Machine-learning estimates for real and hypothetical materials (not simulated directly).

Ca₂P₂S₆ (#14), chlorine at the sulfur position / ML-HSE06 hybrid DFT (remark: further charges may be stable) / (0/-1) level relative to the valence band maximum 2.2 eV
Rb₂GeTe₇Pd₃ (#15), temperature: 300 / ML-r2SCAN+rVV10 / lattice contribution to the thermal conductivity at 300 K (directional average, single isotope per element, r2SCAN + BTE) 0.4 W m-1 K-1
a-Hf₀.₆₁Si₀.₃Ge₀.₀₉O₂ / ML-r2SCAN+rVV10 (remark: a learned potential made the glass) / formation energy -3.3 eV per atom
LaRhAuGa₂ (#10) / ML-r2SCAN meta-GGA / estimated Eg 0.0 eV
CaGdCuSO₂ (#35) / ML-HSE06 hybrid DFT / estimated Eg 2.9 eV
K2GeAs2 (Ibam), (110) surface, from the bulk band edges / ML-HSE06 hybrid DFT / ionisation energy 2.6 eV
CsIn(NH2)4 (P4/n) / ML-HSE06 hybrid DFT / estimated Eg 4.0 eV
Sr4TiN4 (P-1) / ML-r2SCAN+rVV10 / effective hole mass 2.0 m₀
Ge4Se7F2 (C2221) / ML-r2SCAN+rVV10 / estimated Eg 1.9 eV
K₂CuN (#63) / ML-r2SCAN meta-GGA / clamped-ion permittivity ε∞ computed with the r2SCAN functional 5.2
ZnTe, vacancy-mediated tellurium self-diffusion, ion charge: -2, path: the easiest / ML-HSE06 on a learned potential's paths / E_mig 1.8 eV
CoBiFeMoO6 (Pc) / ML-r2SCAN+U (remark: without LO-TO splitting) / highest optical phonon frequency at Γ 723 1/cm
YTa3(PO4)6 (R3) / ML-r2SCAN meta-GGA / εs 10
a-As₉In₈Se₇₆Te₇ / ML-r2SCAN+rVV10 (remark: a learned potential made the glass) / formation energy -0.1 eV per atom
film of Pr₂O₂S(0001) on BaSnO₃(100) / ML-r2SCAN+rVV10 with HSE06 band edges (remark: 4f levels left out) / barrier height for holes going from Pr₂O₂S to BaSnO₃ 1.2 eV
NaHgBr₃ (#62), neutral bromine vacancy, at the Br-rich extreme / ML-r2SCAN+rVV10 / formation energy 1.8 eV
Na₃LiF₄ (#221) / ML-HSE06 hybrid DFT / estimated Eg 9.1 eV
YZr₂Zn₆ (#191) / ML-r2SCAN meta-GGA / estimated Eg 0.0 eV
amorphous Ta41Ti23W20La16 oxide / ML-r2SCAN meta-GGA (remark: a learned potential made the glass) / ε(0) 19
γ-Fe₂WO₆ / ML-r2SCAN+U and HSE06 / εs 38
CdGeTe₂ (#33) / ML-r2SCAN+rVV10 / formation energy per atom -0.2 eV per atom
(001) Mg₃Ag₂Zn surface (#65) / an ML model of the study of adsorption in HSE06+D4 (starting from r2SCAN's structures) / H* adsorption energy ΔE_ads (hybrid DFT, HSE06+D4) -0.2 eV
R-3m RbHoSe2(10-14) on P4/nmm LaCuOSe(102) / ML-r2SCAN+rVV10 with HSE06 band edges (remark: 4f levels left out) / barrier height for holes going from RbHoSe₂ to LaCuOSe -0.6 eV
Y9Zr4Sc2In2AgSn6 (Cmcm) / ML-r2SCAN meta-GGA / unscreened plasma frequency 1.7 eV